Estimated by a model fitted to DFT

[estimated r2SCAN+rVV10] P63/mmc Ru(10-10) on Pnnm FeSe2(101) (remark: this method failed a lab check: work of separation): ideal work of separation (W_sep) = 2.67 J/m²
[estimated r2SCAN+rVV10] rhombohedral SrCN₂(01-12) with a monoclinic As₂Te₃(201) overlayer: ideal work of separation (W_sep) = 0.25 J/m²
[estimated r2SCAN+rVV10] orthorhombic NbB(010) with a pyrite-type PdSb₂(100) overlayer: ideal work of separation (W_sep) = 2.9 J/m²
[estimated r2SCAN+rVV10] I41/amd Sn(100) on P63/mcm Hf5Al3N(10-10): ideal work of separation (W_sep) = 2.22 J/m²
[estimated r2SCAN+rVV10] orthorhombic Fe₃Al₂Si₄(010) with a face-centered cubic Ac(111) overlayer: ideal work of separation (W_sep) = 2.59 J/m²
[estimated r2SCAN+rVV10] Pnma PtGe(101) on R-3m RbLuSe2(10-14) (remark: this method failed a lab check: work of separation): ideal work of separation (W_sep) = 0.75 J/m²
[estimated r2SCAN+rVV10] P-43m Cu3TaSe4(110) on Fd-3m Ge(110): ideal work of separation (W_sep) = 0.94 J/m²
[estimated r2SCAN+rVV10] P4/mmm NbIr(110) on Pm-3m CsBr(110) (remark: this method failed a lab check: work of separation): ideal work of separation (W_sep) = 0.6 J/m²